Estimated by a model fitted to DFT

hexagonal Mo2GaC(0001)/trigonal MgCl2(0001) | ML-predicted r2SCAN+rVV10 (remark: this method failed a lab check: work of separation) | work of separation 0.37 J/m²
Pmmn RuB2(100) on F-43m NbFeSb(110) | ML-predicted r2SCAN+rVV10 (remark: this method failed a lab check: work of separation) | work of separation 3.57 J/m²
cubic K2SnCl6(111)/hexagonal K3Bi(0001) | ML-predicted r2SCAN+rVV10 | work of separation 0.67 J/m²
tetragonal Ta5Ge3(110)/monoclinic MgWO4(010) | ML-predicted r2SCAN+rVV10 (remark: this method failed a lab check: work of separation) | work of separation 1.54 J/m²